Calculated results with some random noise added

Within approximate HSE06, the Al_Hf-Si_Hf pair in monoclinic HfO2 (remark: the host may rearrange around Al_Hf–Si_Hf(+1)) is found to have a fixed-charge binding energy (q = +1) of 1.12 eV. Within approximate HSE06, Mg substituting for Al paired with Y in place of one Al atom in sapphire (Al2O3) is found to have a +1/0 thermodynamic level (from VBM) of 0.36 eV. Within approximate HSE06, interstitial H adjacent to C at a site normally held by N in wurtzite GaN (P63mc) is found to have a fixed-charge binding energy (q = 0) of 1.01 eV. Within approximate HSE06, the Ge_Y-O_i pair in cubic Y2O3 (Ia-3) (remark: Ge_Y–O_i(-1) is lower with its parts further apart) is found to have a transition level above valence band (-1/-3) of 3.65 eV. The Mg vacancy in the first coordination shell of Sc occupying one Mg site in rock-salt MgO was studied in approximate HSE06, where its +1/0 charge-state transition energy above the VBM equals 0.16 eV. Within approximate HSE06, Na substituting for Zn next to a vacant O site in wurtzite ZnO (P63mc) (remark: a level of Na_Zn may be missing) is found to have a reaction energy gain for Na_Zn(-1) + v_O(0) → Na_Zn–v_O(-1) of -0.02 eV. A B_Al substitution paired with substitutional B on the Al sublattice in wurtzite AlN was studied in approximate HSE06 (remark: some electrons of B_Al–B_Al(-2) may be the host's own), where its pair binding energy for a Fermi level at the conduction band's bottom equals 0.5 eV. A nearest-neighbor pair of Zr on the Si site and Mg replacing a Si atom in α-quartz SiO2 was studied in approximate HSE06 (remark: Mg_Si–Zr_Si(0) has rearranged away from the named sites; the host may rearrange around Mg_Si–Zr_Si(0); the host may rearrange around Mg_Si(0)), where its neutral-state association energy equals 1.96 eV. In occupying one Ga site directly beside a single F atom replacing O in β-Ga2O3 was studied in approximate HSE06, where its complex binding energy for total charge +1 equals -0.3 eV. Within approximate HSE06, migration of interstitial Fe in Sc2O3 (Ia-3) (bixbyite, charge +3, unpaired electrons: 5) is found to have a migration barrier (in all three dimensions) of 1.91 eV. As on the Si sublattice and S substituting for C side by side in 4H-SiC was studied in approximate HSE06, where its binding energy (positive if they attract) (between neutral defects) equals 1.39 eV. Nitrogen substituting for silicon beside substitutional arsenic on the silicon sublattice in diamond cubic Si (Fd-3m) was studied in approximate HSE06, where its neutral complex dissociation energy equals 1.76 eV.